formula  space group  theory  remark  result
VNi6Rh  P4/mmm  ML-r²SCAN  -  T_vis of a 10 nm film 11.4 %
Ca2Rh3Ir  P21/c  ML-r²SCAN  -  estimated E_gap with SO coupling 0.00 eV
RuV2O5  C2/c  ML-r2SCAN+U  -  spin polarization of the current 98 %
NaCeSe2  P63/mmc  ML-r2SCAN+rVV10  -  volume per atom 27.6 Å³ per atom
junction between InAs and InP1−xSbx (x = 0.125) on GaSb(110)  -  ML-HSE06+SOC  -  estimated bandgap of InP0.875Sb0.125 0.579 eV
LaMnGaSe3  Pnma  ML-r2SCAN+rVV10  -  energy of the next same-spin conduction band above the lowest conduction band 0.02 eV
amorphous Ge53P14Te12Se21  -  ML-r2SCAN+rVV10  a learned potential made the glass  bond length (mean) 2.493 Å
K3HgBr5  I4/mmm  ML-r2SCAN+rVV10 shifted to the HSE06 gap  -  refractive index at 589 nm for light polarized along c 1.87
USnSb2TeS  I4mm  ML-r2SCAN+rVV10  -  ε2^inter(0.75 eV) 28.0
Rb2P3PtI15  Fm-3m  ML-r2SCAN+rVV10  -  highest zone-centre LO frequency 337 cm⁻¹
Sr2Zn4In3Al  P-4m2  ML-r²SCAN  -  reflectivity at 450 nm 56.5 %
TiCuP  Pmma  ML-r2SCAN+rVV10  -  average interband ε₂ between 800 and 2500 nm 34.2